Rough figures, taken from calculations and perturbed at random

| compound | space group | case | theory | remark | result |
|---|---|---|---|---|---|
| A-type lanthanum oxide | - | pair made of a germanium substitutional on lanthanum and a silicon substitutional on lanthanum | approximate HSE06 | - | association energy (neutral pair from neutral constituents, positive = bound) 2.91 eV |
| 4H-SiC | P63mc | Cl on C's site next to Ga on Si's site | approximate HSE06 | - | association energy ((Cl_C–Ga_Si)⁰ formed from Cl_C⁺ + Ga_Si⁻, positive = bound) 1.57 eV |
| rutile TiO2 | P42/mnm | F on O's site next to Nb on Ti's site | approximate HSE06 | sensitive to the host's soft mode | association energy (EF = Ev + Eg/2, positive = bound) 0.53 eV |
| alpha-quartz germanium dioxide | P3_121, no. 152 | pair made of a hafnium substitutional on germanium and a germanium monovacancy | approximate HSE06 | the host may rearrange around Hf_Ge–v_Ge(+2); a lower state of Hf_Ge–v_Ge(+2) may be missing; v_Ge can rearrange into a lower defect | association energy ((Hf_Ge–V_Ge)²⁺ formed from Hf_Ge⁺ + V_Ge⁰ + h⁺, positive = bound) 2.61 eV |
| bixbyite indium oxide | - | pair made of a carbon substitutional on oxygen and a tungsten substitutional on indium | approximate HSE06 | a level of C_O–W_In may be missing | association energy (neutral pair from neutral constituents, positive = bound) 2.35 eV |
| 2H-tungsten diselenide | P6_3/mmc, no. 194 | pair made of a nitrogen substitutional on selenium and a niobium substitutional on tungsten | approximate HSE06 | - | association energy ((N_Se–Nb_W)⁰ formed from N_Se⁰ + Nb_W⁻ + h⁺, positive = bound) 0.13 eV |
| diamond cubic silicon | - | pair made of a substitutional bismuth dopant and an interstitial carbon atom | approximate HSE06 | the host may rearrange around Bi_Si–C_i(-1) | association energy (n-type limit, EF = Ec, positive = bound) 0.93 eV |
| zinc-blende SiGe | F-43m | interstitial H next to interstitial O, an ordered alloy | approximate HSE06 | - | association energy ((H_i–O_i)⁻ formed from H_i⁻ + O_i⁰, positive = bound) 0.03 eV |
| wurtzite gallium nitride | - | pair made of a cadmium substitutional on gallium and a phosphorus substitutional on nitrogen | approximate HSE06 | Cd_Ga–P_N(+5) can rearrange into a lower defect; Cd_Ga–P_N(+5) may not be converged; Cd_Ga–P_N can rearrange into a lower defect | association energy ((Cd_Ga–P_N)⁵⁺ formed from Cd_Ga⁺ + P_N⁺ + 3 h⁺, positive = bound) 2.6 eV |
| zinc-blende aluminum arsenide | F-43m, no. 216 | pair made of a carbon substitutional on arsenic and an arsenic monovacancy | approximate HSE06 | - | association energy ((C_As–V_As)²⁺ formed from C_As⁻ + V_As³⁺, positive = bound) 1.48 eV |
| zinc-blende gallium arsenide | - | pair made of a gallium monovacancy and an interstitial hydrogen atom | approximate HSE06 | v_Ga–H_i can rearrange into a lower defect; v_Ga can rearrange into a lower defect | association energy ((V_Ga–H_i)⁻ formed from V_Ga²⁻ + H_i⁺, positive = bound) 1.36 eV |
| monoclinic HfO2 | P21/c | La on Hf's site next to Zr on Hf's site | approximate HSE06 | - | association energy ((La_Hf–Zr_Hf)⁻ formed from La_Hf⁻ + Zr_Hf⁰, positive = bound) 0.05 eV |
| zinc-blende GaP | F-43m | Cd on Ga's site next to a vacancy of Ga | approximate HSE06 | Cd_Ga–v_Ga can rearrange into a lower defect; v_Ga can rearrange into a lower defect | association energy ((Cd_Ga–V_Ga)²⁻ formed from Cd_Ga⁻ + V_Ga⁻, positive = bound) -0.21 eV |
| cubic scandium oxide | - | pair made of a magnesium substitutional on scandium and a magnesium substitutional on scandium | approximate HSE06 | - | association energy (neutral pair from neutral constituents, positive = bound) 0.82 eV |
| MgO | Fm-3m | Li on Mg's site next to N on O's site | approximate HSE06 | - | association energy ((Li_Mg–N_O)⁻ formed from Li_Mg⁻ + N_O⁰, positive = bound) 0.1 eV |
| alpha-alumina | - | pair made of a fluorine substitutional on oxygen and a germanium substitutional on aluminum | approximate HSE06 | - | association energy ((F_O–Ge_Al)⁰ formed from F_O⁺ + Ge_Al⁻, positive = bound) 1.43 eV |
| hafnium silicate | I4_1/amd, no. 141 | pair made of a titanium substitutional on hafnium and an oxygen monovacancy | approximate HSE06 | - | association energy (EF = Ev + Eg/2, positive = bound) 0.22 eV |
| wurtzite beryllium oxide | - | pair made of a fluorine substitutional on oxygen and an interstitial hydrogen atom | approximate HSE06 | - | association energy ((F_O–H_i)²⁺ formed from F_O⁺ + H_i⁺, positive = bound) -1.42 eV |
| BN | F-43m | Mg on B's site next to interstitial H | approximate HSE06 | - | association energy ((Mg_B–H_i)⁰ formed from Mg_B⁻ + H_i⁺, positive = bound) 1.74 eV |
| ordered Hf0.5Zr0.5O2 | Pc, no. 7 | pair made of a fluorine substitutional on oxygen and a scandium substitutional on hafnium, ordered alloy | approximate HSE06 | - | association energy (neutral pair from neutral constituents, positive = bound) 5.15 eV |
| wurtzite zinc oxide | - | pair made of a nitrogen substitutional on oxygen and a sodium substitutional on zinc | approximate HSE06 | a level of Na_Zn may be missing | association energy (neutral pair from neutral constituents, positive = bound) 1.48 eV |
| ZrSiO4 | I41/amd | F on O's site next to a vacancy of O | approximate HSE06 | the host may rearrange around F_O(-1) | association energy ((F_O–V_O)⁻ formed from F_O⁻ + V_O⁰, positive = bound) 0.5 eV |
| 2H-tungsten disulfide | - | pair made of a carbon substitutional on sulfur and a tantalum substitutional on tungsten | approximate HSE06 | - | association energy (neutral pair from neutral constituents, positive = bound) -0.44 eV |
| cubic indium phosphide | F-43m, no. 216 | pair made of a beryllium substitutional on indium and an oxygen substitutional on phosphorus | approximate HSE06 | - | association energy ((Be_In–O_P)⁰ formed from Be_In⁻ + O_P⁺, positive = bound) 0.93 eV |